# Approximate values from a learned model for possibly hypothetical materials (not simulated directly)

the interface between platinum(111) and lithium chloride (110) was studied in ML-r2SCAN+rVV10 with HSE06 band edges, where its n-type barrier height equals 4.7 eV. SrIn2As2 (space group R-3m) (at a temperature of 300 K) was studied in ML-r2SCAN+rVV10, where its monoisotopic lattice thermal conductivity equals 6 W/mK. Within ML-r2SCAN meta-GGA, Sc3Y2Zn3 (space group Immm) is found to have a bulk modulus K of 65 GPa. Within ML-HSE06 hybrid DFT, amorphous Sb28Si16Te56 (remark: a learned potential made the glass) is found to have an estimated energy gap excluding band tails of 1.5 eV. Within ML-r2SCAN+rVV10, NaYTe2(10-2) (space group P21) is found to have an ionization energy of 5.1 eV. amorphous 37Ta2O5–41.1SiO2–21.9TiO2 (mol%) was studied in ML-r2SCAN meta-GGA (remark: a learned potential made the glass), where its per-atom formation energy equals -2.9 eV per atom. a film of Ru3Ir on a-ZrO2 was studied in ML-r2SCAN meta-GGA (remark: a learned potential made the glass), where its unrelaxed W_ad equals 2.1 J/m². Within ML-r2SCAN meta-GGA, LaHf3Pt3C (space group P-1) is found to have a plasma frequency ω_p of 2.6 eV. amorphous 64.5TiO2–26.2GeO2–9.3In2O3 (mol%) was studied in ML-r2SCAN meta-GGA (remark: a learned potential made the glass), where its total dielectric constant (electronic + ionic) equals 19. Ni2BP2S6 (space group C2/c) was studied in ML-HSE06 hybrid DFT, where its estimated band gap equals 1.9 eV. The (011) surface of Pb3AsTe4 (space group Pmm2) was studied in ML-r2SCAN+rVV10, where its surface energy σ equals 0.3 J/m². amorphous Si4Ga2Te89Se5 was studied in ML-r2SCAN+D3 (remark: a learned potential made the glass), where its estimated energy gap excluding band tails equals 0.9 eV. Within ML-r2SCAN with HSE06 band edges, Ni3Sn4 on BeTe(110) (remark: this method failed a lab check) is found to have an n-type barrier height of 1.8 eV. Sc8AlC4 (space group P2/m) was studied in ML-r2SCAN meta-GGA, where its estimated band gap equals 0.0 eV. amorphous Ge52Si45Te3 was studied in ML-r2SCAN+rVV10 (remark: a learned potential made the glass), where its energy of formation ΔE_f equals 0.2 eV per atom. Pt3Si7(211) (space group Im-3m) was studied in ML-r2SCAN meta-GGA, where its WF equals 4.7 eV. Within ML-r2SCAN+rVV10 with HSE06 band edges, the interface between tin(100) and yttrium fluoride (111) is found to have an n-type barrier height of 4.2 eV. Li3AlPt2Rh4 (space group P63) was studied in ML-r2SCAN meta-GGA, where its shear modulus equals 68 GPa. AgGa3Al3 (space group P-1) was studied in ML-r2SCAN meta-GGA, where its E_f equals 0.1 eV per atom. Sr_Ag in β-AgAlO2 was studied in ML-r2SCAN with HSE06 band edges (remark: further charges may be stable), where its transition level ε(1+/0) measured from the VBM equals 2.4 eV. Ti5CuIn4(102) (space group P4/mmm) was studied in ML-r2SCAN meta-GGA, where its surface energy σ equals 1.5 J/m². Hf6OC5 (space group P-3) was studied in ML-r2SCAN meta-GGA, where its bulk modulus K equals 239 GPa. An isolated Sn impurity in Pd (space group Fm-3m) was studied in ML-r2SCAN meta-GGA, where its E_sol relative to the pure solute element equals -2.0 eV. Mg2Ni3Si (space group R-3m) was studied in ML-r2SCAN meta-GGA, where its intrinsic resistivity at 300 K equals 12 micro-ohm cm. the niobium carbide (100)–molybdenum disulfide monolayer interface was studied in ML-r2SCAN+rVV10, where its work per unit area to rigidly separate the interface equals 0.7 J/m². NiBBi(2-1-13) (space group R-3) was studied in ML-r2SCAN+rVV10, where its WF equals 4.3 eV. Within ML-r2SCAN+rVV10, Mg3Sb2Se6 (space group P31c) is found to have a static k value of 23. Within ML-r2SCAN+rVV10, an isolated Ru impurity in Sb (space group R-3m) is found to have an E_sol relative to the pure solute element of 1.3 eV. Within ML-HSE06 hybrid DFT, Sn2PoSe6 (space group C2/m) is found to have an estimated band gap of 1.0 eV. Within ML-HSE06 hybrid DFT, Ca3C3Cl2 (space group Cmcm) is found to have an estimated band gap of 1.9 eV. Within ML-r2SCAN meta-GGA, Sc16Al7Co5Pt6 (space group P3m1) is found to have a bulk modulus K of 109 GPa. Rb9PaCd6S2Br22 (space group P-3m1) was studied in ML-r2SCAN+rVV10 (remark: without LO-TO splitting), where its top zone-centre optical mode equals 284 1/cm.